| formula | method | remark | ideal work of separation [J/m²] |
|---|---|---|---|
| Ga(010) on ZnF2(100) (rutile structure) | ML-r2SCAN+rVV10 | this method failed a lab check | 0.70 |
| titanium nitride (001) coating on titanium monosilicide (001) (FeB structure) | ML-r2SCAN+rVV10 | this method failed a lab check | 1.73 |
| TiN(001) on InTaO4(010) (wolframite structure) | ML-r2SCAN+rVV10 | this method failed a lab check | 1.58 |
| vanadium(110) coating on nickel germanide (210) (MnP structure) | ML-r2SCAN+rVV10 | this method failed a lab check | 3.72 |
| ruthenium aluminide (110) coating on Si-terminated cobalt monosilicide (111) (FeSi structure) | ML-r2SCAN+rVV10 | this method failed a lab check | 3.85 |
| tin(100) coating on tin dioxide (101) (rutile structure) | ML-r2SCAN+rVV10 | this method failed a lab check | 1.25 |
| cobalt aluminide (110) coating on niobium pentoxide (100) (B-type pentoxide structure) | ML-r2SCAN+rVV10 | this method failed a lab check | 1.33 |
| silver(001) coating on barium oxide (001) (rock salt structure) | ML-r2SCAN+rVV10 | this method failed a lab check | 0.67 |
| zinc(0001) coating on tungsten disilicide (001) (molybdenum disilicide structure) | ML-r2SCAN+rVV10 | this method failed a lab check | 1.85 |
| CuZn(110) on MgB2(10−11) (aluminium diboride structure) | ML-r2SCAN+rVV10 | this method failed a lab check | 2.47 |
| Pd(111) on Ta2O5(111) (B-type pentoxide structure) | ML-r2SCAN+rVV10 | this method failed a lab check | 1.10 |
| iridium(001) coating on Ti-terminated Ti2GaC(0001) (211 MAX structure) | ML-r2SCAN+rVV10 | this method failed a lab check | 6.59 |
| bismuth(0001) coating on O-terminated PtCoO2(01−11) (delafossite structure) | ML-r2SCAN+rVV10 | this method failed a lab check | 1.10 |
| ruthenium(0001) coating on Ti-terminated titanium silicon carbide (0001) (312 MAX structure) | ML-r2SCAN+rVV10 | this method failed a lab check | 5.67 |
| ruthenium(0001) coating on tantalum(V) nitride (110) (pseudobrookite structure) | ML-r2SCAN+rVV10 | this method failed a lab check | 2.34 |
| rhenium(0001) coating on Re-terminated rhenium diboride (0001) (rhenium diboride structure) | ML-r2SCAN+rVV10 | this method failed a lab check | 5.80 |
| nickel(001) coating on ditungsten carbide (111) (ζ-Fe2N structure) | ML-r2SCAN+rVV10 | this method failed a lab check | 4.21 |
| gallium(010) coating on Zr-terminated strontium zirconate (010) (orthorhombic perovskite structure) | ML-r2SCAN+rVV10 | this method failed a lab check | 0.93 |
| TiAl(101) on CaMoO4(001) (scheelite structure) | ML-r2SCAN+rVV10 | this method failed a lab check | 1.80 |
| ruthenium(0001) coating on YLF(112) (scheelite structure) | ML-r2SCAN+rVV10 | this method failed a lab check | 0.62 |
| molybdenum(110) coating on Pb-terminated lead titanate (100) (tetragonal perovskite structure) | ML-r2SCAN+rVV10 | this method failed a lab check | 1.28 |
| Sr(001) on BeO(11−20) (wurtzite structure) | ML-r2SCAN+rVV10 | this method failed a lab check | 0.44 |
| CuAu(101) coating on ruthenium diboride (110) (ruthenium diboride structure) | ML-r2SCAN+rVV10 | this method failed a lab check | 2.91 |
| Pd(111) on Ni2Si(210) (Co2Si structure) | ML-r2SCAN+rVV10 | this method failed a lab check | 3.98 |
| strontium(001) coating on niobium monoboride (111) (CrB structure) | ML-r2SCAN+rVV10 | this method failed a lab check | 1.74 |
| CuAu(101) coating on B-terminated dimolybdenum boride (001) (CuAl2 structure) | ML-r2SCAN+rVV10 | this method failed a lab check | 3.00 |
| zinc(0001) coating on Si-terminated lanthanum oxyorthosilicate (010) (X1 oxyorthosilicate structure) | ML-r2SCAN+rVV10 | this method failed a lab check | 0.62 |
| Be(0001) on Ta-ended TaN(0001) (ε-TaN structure) | ML-r2SCAN+rVV10 | this method failed a lab check | 5.15 |
| CuZn(110) on YB2(10−11) (aluminium diboride structure) | ML-r2SCAN+rVV10 | this method failed a lab check | 2.55 |
| lanthanum(111) coating on dimolybdenum carbide (101) (ζ-Fe2N structure) | ML-r2SCAN+rVV10 | this method failed a lab check | 3.30 |
| bismuth(0001) coating on O-terminated PdCoO2(0001) (delafossite structure) | ML-r2SCAN+rVV10 | this method failed a lab check | 1.49 |
| AgMg(110) coating on Ti-terminated pentatitanium trisilicide (10−11) (Mn5Si3 structure) | ML-r2SCAN+rVV10 | this method failed a lab check | 2.32 |